crystal; space group; system; method; remark; result
Na2O2; P63/mmc; -; ML-DFT-r2SCAN; -; intensity of the strongest IR band 270 km/mol
Zn4Ni; I4/m; -; ML-DFT-r2SCAN; -; plasmonic FOM (−Re ε/Im ε) at 633 nm 0.36
Cs4 Cu1 H12 Mg3; R-3m; -; ML-DFT-r2SCAN; -; vibrational Helmholtz energy A_vib at 600 K -5 meV atom⁻¹
Ag2 Lu1 Sn1; P4/mmm; -; ML-DFT-r2SCAN; -; plasma frequency along the direction where it is lowest 4.70 eV
B5 F3 S7 Sr1; Cmc21; -; ML-DFT-r2SCAN; -; m_h* along c 3.6 m0
Ag1 Ga1 O8 Se2; C2/m; -; ML-r2SCAN+SOC; -; spin splitting of the conduction band 0.0 meV
La3SnO6; R-3; interstitial Au; ML-r2SCAN, against HSE06's band edges; -; min(E_T − E_V, E_C − E_T) for the deepest defect level 1.33 eV
BaTiN2; P4/nmm; interstitial W; ML-r2SCAN with HSE06 band edges; further charges may be stable; charge-state transition level (1+/0) under the CBM 0.01 eV